Properties predicted by machine learning for possibly hypothetical materials (not calculations):

With ML-r2SCAN meta-GGA, we obtain for RhTi on amorphous HfSiO4 (remark: a learned potential made the glass; this method failed a lab check) an effective work function (EWF) of 4.2 eV.
Calculations on Ti₃Ir/amorphous ZrO₂ with ML-r2SCAN meta-GGA (remark: a learned potential made the glass; this method failed a lab check) yield an effective work function (EWF) of 3.7 eV.
With ML-r2SCAN meta-GGA, we obtain for Zn3Sn on amorphous SiO2 (remark: a learned potential made the glass; this method failed a lab check) an effective work function (EWF) of 4.2 eV.
With ML-r2SCAN meta-GGA, we obtain for Bi₃Co/amorphous SiO₂ (remark: a learned potential made the glass; this method failed a lab check) an effective work function (EWF) of 4.0 eV.
Calculations on largely disordered Y₃Ti/amorphous Al₂O₃ with ML-r2SCAN meta-GGA (remark: a learned potential made the glass; this method failed a lab check) yield an effective work function (EWF) of 3.3 eV.
With ML-r2SCAN meta-GGA, we obtain for largely disordered WY/amorphous HfO₂ (remark: a learned potential made the glass; this method failed a lab check) an effective work function (EWF) of 3.4 eV.
Calculations on Ni₃Cr/amorphous ZrO₂ with ML-r2SCAN meta-GGA (remark: a learned potential made the glass; this method failed a lab check) yield an effective work function (EWF) of 4.3 eV.
Calculations on largely disordered La/amorphous HfSiO₄ with ML-r2SCAN meta-GGA (remark: a learned potential made the glass; this method failed a lab check) yield an effective work function (EWF) of 3.6 eV.
With ML-r2SCAN meta-GGA, we obtain for Ca₃Nb/amorphous SiO₂ (remark: a learned potential made the glass; this method failed a lab check) an effective work function (EWF) of 3.0 eV.
With ML-r2SCAN meta-GGA, we obtain for Al₃Si/amorphous SiO₂ (remark: a learned potential made the glass; this method failed a lab check) an effective work function (EWF) of 3.9 eV.
Calculations on Cu₃Ir/amorphous ZrO₂ with ML-r2SCAN meta-GGA (remark: a learned potential made the glass; this method failed a lab check) yield an effective work function (EWF) of 4.2 eV.
With ML-r2SCAN meta-GGA, we obtain for ZrTa/amorphous HfO₂ (remark: a learned potential made the glass; this method failed a lab check) an effective work function (EWF) of 3.5 eV.
Calculations on Al₃Si/amorphous Al₂O₃, interfacial oxygen 4.5 nm⁻² with ML-r2SCAN meta-GGA (remark: a learned potential made the glass; this method failed a lab check) yield an effective work function (EWF) of 3.6 eV.
With ML-r2SCAN meta-GGA, we obtain for Lu3Y on amorphous SiO2 (remark: a learned potential made the glass; this method failed a lab check) an effective work function (EWF) of 3.3 eV.
Calculations on crystalline MoWN2 on amorphous HfO2 with ML-r2SCAN meta-GGA (remark: a learned potential made the glass; this method failed a lab check) yield an effective work function (EWF) of 4.4 eV.
With ML-r2SCAN meta-GGA, we obtain for crystalline MoPtC2 on amorphous ZrO2 (remark: a learned potential made the glass; this method failed a lab check) an effective work function (EWF) of 4.4 eV.
Calculations on Hf₃W/amorphous ZrO₂ with ML-r2SCAN meta-GGA (remark: a learned potential made the glass; this method failed a lab check) yield an effective work function (EWF) of 3.7 eV.
Calculations on WPt3 on amorphous HfO2 with ML-r2SCAN meta-GGA (remark: a learned potential made the glass; this method failed a lab check) yield an effective work function (EWF) of 4.7 eV.
Calculations on crystalline Ru₃Ti/amorphous HfO₂ with ML-r2SCAN meta-GGA (remark: a learned potential made the glass; this method failed a lab check) yield an effective work function (EWF) of 4.3 eV.
Calculations on IrOs/amorphous HfSiO₄ with ML-r2SCAN meta-GGA (remark: a learned potential made the glass; this method failed a lab check) yield an effective work function (EWF) of 4.9 eV.
With ML-r2SCAN meta-GGA, we obtain for Os3Ru on amorphous HfO2 (remark: a learned potential made the glass; this method failed a lab check) an effective work function (EWF) of 4.4 eV.
With ML-r2SCAN meta-GGA, we obtain for TlSi3 on amorphous HfO2 (remark: a learned potential made the glass; this method failed a lab check) an effective work function (EWF) of 3.8 eV.
Calculations on crystalline Cr3Ag on amorphous Al2O3 with 2 O/nm² between them with ML-r2SCAN meta-GGA (remark: a learned potential made the glass; this method failed a lab check) yield an effective work function (EWF) of 4.3 eV.
With ML-r2SCAN meta-GGA, we obtain for crystalline Cr₃Al/amorphous HfO₂, interfacial oxygen 2 nm⁻² (remark: a learned potential made the glass; this method failed a lab check) an effective work function (EWF) of 4.1 eV.
Calculations on crystalline Sr/amorphous HfSiO₄, interfacial oxygen 2 nm⁻² with ML-r2SCAN meta-GGA (remark: a learned potential made the glass; this method failed a lab check) yield an effective work function (EWF) of 3.7 eV.
With ML-r2SCAN meta-GGA, we obtain for Zr3Lu on amorphous ZrO2 with 2 O/nm² between them (remark: a learned potential made the glass; this method failed a lab check) an effective work function (EWF) of 3.6 eV.
With ML-r2SCAN meta-GGA, we obtain for Ca3Ta on amorphous SiO2 (remark: a learned potential made the glass; this method failed a lab check) an effective work function (EWF) of 3.0 eV.
Calculations on Co₃Pt/amorphous ZrO₂, interfacial oxygen 7 nm⁻² with ML-r2SCAN meta-GGA (remark: a learned potential made the glass; this method failed a lab check) yield an effective work function (EWF) of 5.4 eV.
Calculations on largely disordered AlIr/amorphous HfO₂, interfacial oxygen 2 nm⁻² with ML-r2SCAN meta-GGA (remark: a learned potential made the glass; this method failed a lab check) yield an effective work function (EWF) of 4.4 eV.
With ML-r2SCAN meta-GGA, we obtain for Co3Hf on amorphous SiO2 (remark: a learned potential made the glass; this method failed a lab check) an effective work function (EWF) of 4.0 eV.
With ML-r2SCAN meta-GGA, we obtain for Mg3Ir on amorphous SiO2 (remark: a learned potential made the glass; this method failed a lab check) an effective work function (EWF) of 3.2 eV.
Calculations on V₃Ir/amorphous HfO₂, interfacial oxygen 7 nm⁻² with ML-r2SCAN meta-GGA (remark: a learned potential made the glass; this method failed a lab check) yield an effective work function (EWF) of 4.4 eV.